Rough figures, taken from calculations and perturbed at random.

This section concerns Si in place of Al, Ga or In at the interface of In0.5Al0.5P on In0.5Ga0.5P(001) (1.55×10¹⁴ per cm²), whose E(solute at interface) − E(solute in bulk In0.5Al0.5P) in approximate HSE06 hybrid DFT is -0.2 eV.
If approximate r2SCAN meta-GGA is used for Te incorporated on Ge or Si sites at the boundary between the Ge layer and the underlying Si(001) (1.69×10¹⁴ cm⁻²), the resulting energy of segregation from the germanium interior to the interface is about -0.18 eV.
If approximate HSE06 hybrid DFT is used for Cu as an interstitial at the interface of In0.5Ga0.5P on GaAs(001) (1.56×10¹⁴ per cm²), the resulting E(solute at interface) − E(solute in bulk GaAs) is about -0.02 eV.
For reference, the approximate r2SCAN meta-GGA E(solute at interface) − E(solute in bulk GaAs) for an interstitial copper impurity at the film-substrate interface of GaAs on Ge(110) (1.46×10¹⁴ cm⁻²) (remark: another sort of site lies lower) is -0.22 eV.
